Crystal; Space group; System; Functional; Remark; Result
AgSiO5As; C2/c; temp. 300 K; ML-r²SCAN; -; lattice thermal conductivity (c) 4 W/(m K)
InGaAs2; P-4m2; Ni on Ga's site, in the growth that favours it most; ML-r2SCAN+rVV10 with HSE06 band edges; further charges may be stable; formation energy with Fermi level at valence band top (charge 0) 1.4 eV
Zr2HfIn2; I4/mmm; -; ML-r²SCAN; -; hydrostatic bulk modulus 99 GPa
Pt(111)/TaB(101); -; -; ML-r2SCAN+rVV10; this method failed a lab check; contact angle 0 degrees
GdTaC2; R-3m; -; ML-r²SCAN; -; largest atomic moment 7 μB
cubic YIr2(110) deposited on fcc Cu(111), lattice match 2; -; -; ML-r2SCAN+rVV10; -; contact potential -0.4 eV
IBO3; P2_1/m; -; ML-r2SCAN+U; -; estimated gap slope with log volume 1.5 eV
MgGeN2; Pna21; -; ML-r²SCAN; -; r2SCAN gap without the coupling 3.4 eV
Ru2AuSi; Cmcm; -; ML-r²SCAN; -; resistivity times mean free path along worst axis 32 ×10⁻¹⁶ Ω m²
Y3WO9B; P6_3; -; ML-r²SCAN; -; total infrared intensity 13368 km/mol
Cr2CdPbO8; P-3m1; -; ML-r2SCAN shifted to the HSE06 gap; -; efficiency of an ideal solar cell 0.5 μm thick by direct absorption 1 %
HgC8F15; P-1; -; ML-r2SCAN shifted to the HSE06 gap; -; estimated onset above band gap 0.21 eV
Mo7Ge; P2_1/m; -; ML-r²SCAN; -; states at Fermi level 0.52 per eV per atom
PbCu4NbO17P4; P42_12; -; ML-HSE; -; electronic polarisability 36 Å³ per formula unit
Zn2Eu2S3; C2/m; -; ML-r²SCAN; -; lowest plasma frequency 0.4 eV
Ba2GeSe2S2; Ama2; -; ML-r2SCAN+rVV10 and r2SCAN; -; largest clamped film e31f 0.4 C/m²
AlBiAg2Se4; Pmn2_1; -; ML-HSE; -; estimated band gap with spin-orbit coupling 1.2 eV
Pt3PbP; P4/nmm; -; ML-r²SCAN; -; unscreened plasma energy of free electrons 4.0 eV
KSi (potassium silicide); P2_12_12_1; -; ML-r2SCAN+rVV10 shifted to the HSE06 gap; -; birefringence at long wavelengths 0.06
Nb8BaTe14; Pbam; -; ML-r²SCAN; -; hydrostatic bulk modulus 45 GPa
ZnBeTh6Te11Se3; P1; -; ML-r²SCAN; -; size of hydrostatic d 3.5 pC/N
Ta8V; Amm2; -; ML-r²SCAN; -; interband ε2 (1.5 eV) 12
cubic ZrO2(111)/t-ZrO2(101) interface; -; -; ML-r2SCAN+rVV10 with HSE06 band edges; -; conduction offset (film less substrate) -0.3 eV
In3Pt2Ba3; Cmcm; -; ML-r²SCAN; -; reflectance (dip in reflectance) 40 %
Zn7Ca2F18; P-1; -; ML-r2SCAN with spin–orbit coupling; -; valence spin splitting 0.0 meV
Rh4Pt3Ni4Sc4O; Cm; -; ML-r²SCAN; -; cohesive energy 5.6 eV/atom
TiTa3; R-3m; -; ML-r²SCAN; -; longitudinal sound speed 4.2 km/s
Ca2BaSbAs; Cmc21; at 300 K; ML-r2SCAN+rVV10; -; frequency below which heat is carried (50%) 37 cm-1
AlMnSiRu; F-43m; -; ML-r²SCAN; -; interband ε2 (3 eV) 15
PdCo4La2Ge3; P-4m2; -; ML-r²SCAN; -; lowest plasmon 14 eV
GdCa2SbO6; Pc; -; ML-r2SCAN+U and HSE06; -; highest polar longitudinal frequency 722 cm-1
Mo2Sc3Rh3Se13; P312; -; ML-HSE06+D3; -; magnetic moment 0.00 μB per atom